melt-quenched amorphous Hf0.34Si0.33Nb0.17Y0.16O2
functional: ML-r2SCAN+rVV10
remark: a learned potential made the glass
mass density (ρ): 5.51 g cm⁻³

a-Ni0.58Fe0.2Al0.05P0.17
functional: ML-DFT-r2SCAN
remark: a learned potential made the glass
mass density (ρ): 7.67 g cm⁻³

melt-quenched amorphous Si0.43Al0.39Mg0.18O1.63
functional: ML-r2SCAN+rVV10
remark: a learned potential made the glass
mass density (ρ): 2.72 g cm⁻³

a-Co0.53Al0.2B0.27
functional: ML-DFT-r2SCAN
remark: a learned potential made the glass
mass density (ρ): 6.72 g cm⁻³

amorphous As41Zn28In25Hf6 oxide
functional: ML-r2SCAN+rVV10
remark: a learned potential made the glass
mass density (ρ): 5.68 g cm⁻³

melt-quenched amorphous Ti0.74Si0.17Ge0.09O2
functional: ML-r2SCAN+rVV10
remark: a learned potential made the glass
mass density (ρ): 3.58 g cm⁻³

amorphous La50Ta47Zr3 oxide
functional: ML-r2SCAN+rVV10
remark: a learned potential made the glass
mass density (ρ): 7.16 g cm⁻³

amorphous Si63B37 oxynitride with 7% N
functional: ML-r2SCAN+rVV10
remark: a learned potential made the glass
mass density (ρ): 2.10 g cm⁻³

amorphous Hf30Te29Ta22Pb19 oxide
functional: ML-r2SCAN+rVV10
remark: a learned potential made the glass
mass density (ρ): 7.44 g cm⁻³

melt-quenched amorphous Ga0.79Hf0.14B0.07O1.57
functional: ML-r2SCAN+rVV10
remark: a learned potential made the glass
mass density (ρ): 5.76 g cm⁻³

melt-quenched amorphous Zn0.64Sn0.21Zr0.15O1.36
functional: ML-r2SCAN+rVV10
remark: a learned potential made the glass
mass density (ρ): 5.88 g cm⁻³

melt-quenched amorphous silicon calcium oxynitride (Ca/(Si+Ca) = 0.08, N/(N+O) = 0.08)
functional: ML-r2SCAN+rVV10
remark: a learned potential made the glass
mass density (ρ): 2.37 g cm⁻³

melt-quenched amorphous Sn0.62Zn0.16Ge0.15Ga0.07O1.8
functional: ML-r2SCAN+rVV10
remark: a learned potential made the glass
mass density (ρ): 6.09 g cm⁻³

amorphous As73Al27 oxynitride with 59% N
functional: ML-r2SCAN+rVV10
remark: a learned potential made the glass
mass density (ρ): 4.30 g cm⁻³

melt-quenched amorphous silicon aluminum oxynitride (Al/(Si+Al) = 0.36, N/(N+O) = 0.07)
functional: ML-r2SCAN+rVV10
remark: a learned potential made the glass
mass density (ρ): 2.51 g cm⁻³

melt-quenched amorphous Si0.65K0.29Mg0.06O1.51
functional: ML-r2SCAN+rVV10
remark: a learned potential made the glass
mass density (ρ): 2.28 g cm⁻³